Neural-network predictions for materials that may not exist (not simulated directly):

Calculations on AgGa₃P₂Se₂ (P4̄m2, no. 115) (temperature: 300) with ML-r2SCAN yield an isotopically pure average lattice thermal conductivity at room temperature (r2SCAN, BTE) of 2.37 W/m·K.
Calculations on Mg2MoO5 (C2/c) (temperature: 300) with ML-r2SCAN yield an isotopically pure average lattice thermal conductivity at room temperature (r2SCAN, BTE) of 4.0 W/m·K.
With ML-r2SCAN+rVV10, we obtain for Al₂In₂Ag₄Te₂S₃O₃ (P4/m, no. 83) an isotopically pure average lattice thermal conductivity at room temperature (r2SCAN, BTE) of 1.04 W/m·K.
With ML-r2SCAN, we obtain for BiCuBr₄ (I4₁/a, no. 88) an isotopically pure average lattice thermal conductivity at room temperature (r2SCAN, BTE) of 0.49 W/m·K.
With ML-r2SCAN, we obtain for KUGeS₄ (P2₁, no. 4) an isotopically pure average lattice thermal conductivity at room temperature (r2SCAN, BTE) of 0.94 W/m·K.
With ML-r2SCAN+rVV10, we obtain for Y₂GeSe₄ (R3m, no. 160) (temp. 300 K) an isotope-pure lattice thermal conductivity (LTC) of 2.36 W/m·K.
With ML-r2SCAN+rVV10, we obtain for MgPOS₂ (C2/m, no. 12) (temp. 300 K) an isotope-pure lattice thermal conductivity (LTC) of 8.7 W/m·K.
With ML-r2SCAN+rVV10, we obtain for C₁₄H₁₆O₃ (P2₁/m, no. 11) (temp. 300 K) an isotope-pure lattice thermal conductivity (LTC) of 1.50 W/m·K.
Calculations on SrMnGaF7 (C2/c) (at 300 K) with ML-r2SCAN+U yield an isotope-pure lattice thermal conductivity (LTC) of 1.27 W/m·K.
With ML-r2SCAN, we obtain for TlZn₂GaS₄ (I4̄2m, no. 121) (temperature: 300) an isotopically pure average lattice thermal conductivity at room temperature (r2SCAN, BTE) of 1.57 W/m·K.
Calculations on ScGeS3 (P-31m) (at 300 K) with ML-r2SCAN+rVV10 yield an isotope-pure lattice thermal conductivity (LTC) of 9.5 W/m·K.
Calculations on UGeNb2O10 (Fddd) with ML-r2SCAN yield an isotopically pure average lattice thermal conductivity at room temperature (r2SCAN, BTE) of 3.4 W/m·K.
Calculations on Sr₂GeAlO₆ (P2₁, no. 4) (temp. 300 K) with ML-r2SCAN+U yield an isotope-pure lattice thermal conductivity (LTC) of 2.75 W/m·K.
With ML-r2SCAN, we obtain for Cu₂CdSiSe₄ (P3̄m1, no. 164) (temp. 300 K) an isotope-pure lattice thermal conductivity (LTC) of 1.99 W/m·K.
Calculations on SrAl₂ThO₆ (Fm3̄m, no. 225) (temp. 300 K) with ML-r2SCAN yield an isotope-pure lattice thermal conductivity (LTC) of 9.1 W/m·K.
Calculations on GeReO4 (Cmmm) (temperature: 300) with ML-r2SCAN yield an isotopically pure average lattice thermal conductivity at room temperature (r2SCAN, BTE) of 45 W/m·K.
With ML-r2SCAN, we obtain for MgAs₂O₆ (C2/m, no. 12) (temp. 300 K) an isotope-pure lattice thermal conductivity (LTC) of 19.1 W/m·K.
With ML-r2SCAN, we obtain for weberite-type Y₃TaO₇ (C222₁, no. 20) an isotopically pure average lattice thermal conductivity at room temperature (r2SCAN, BTE) of 2.62 W/m·K.
With ML-r2SCAN, we obtain for Cr3Fe6SiAg2S10 (C2) (at 300 K) an isotope-pure lattice thermal conductivity (LTC) of 1.13 W/m·K.
Calculations on BiAl₂Se₄ (P4/nnc, no. 126) (temp. 300 K) with ML-r2SCAN yield an isotope-pure lattice thermal conductivity (LTC) of 3.3 W/m·K.
Calculations on SrAu₂O₄ (I4₁/a, no. 88) (temp. 300 K) with ML-r2SCAN yield an isotope-pure lattice thermal conductivity (LTC) of 15.7 W/m·K.
Calculations on Zn₄Te₃Se (I4̄2m, no. 121) with ML-r2SCAN+rVV10 yield an isotopically pure average lattice thermal conductivity at room temperature (r2SCAN, BTE) of 12.8 W/m·K.
Calculations on PbMg₃₈O₃₉ (I4/m, no. 87) (temp. 300 K) with ML-r2SCAN yield an isotope-pure lattice thermal conductivity (LTC) of 14.6 W/m·K.
With ML-r2SCAN, we obtain for Mg₄Be₇ZnS₈O₄ (P1̄, no. 2) an isotopically pure average lattice thermal conductivity at room temperature (r2SCAN, BTE) of 8.4 W/m·K.
With ML-r2SCAN, we obtain for MgGe₅Bi₂Ir₂O₁₈ (P2₁/c, no. 14) (temp. 300 K) an isotope-pure lattice thermal conductivity (LTC) of 2.65 W/m·K.
Calculations on KFeIO₆ (P1, no. 1) (temp. 300 K) with ML-r2SCAN yield an isotope-pure lattice thermal conductivity (LTC) of 2.47 W/m·K.
Calculations on MnRhF₅ (I4/mcm, no. 140) (temp. 300 K) with ML-r2SCAN yield an isotope-pure lattice thermal conductivity (LTC) of 3.3 W/m·K.
Calculations on Na₄Mg₃BeB₄O₁₂ (C2/c, no. 15) (temp. 300 K) with ML-r2SCAN yield an isotope-pure lattice thermal conductivity (LTC) of 2.07 W/m·K.
Calculations on RbNaLaAg(BO₃)₂ (P2₁/c, no. 14) (temperature: 300) with ML-r2SCAN yield an isotopically pure average lattice thermal conductivity at room temperature (r2SCAN, BTE) of 0.98 W/m·K.
Calculations on SrBeSiO₄ (P4₁22, no. 91) with ML-r2SCAN yield an isotopically pure average lattice thermal conductivity at room temperature (r2SCAN, BTE) of 4.3 W/m·K.
Calculations on K2SnS5 (I4/mcm) with ML-r2SCAN+rVV10 yield an isotopically pure average lattice thermal conductivity at room temperature (r2SCAN, BTE) of 1.20 W/m·K.
With ML-r2SCAN, we obtain for MnScAlSe₄ (Imma, no. 74) (temp. 300 K) an isotope-pure lattice thermal conductivity (LTC) of 4.6 W/m·K.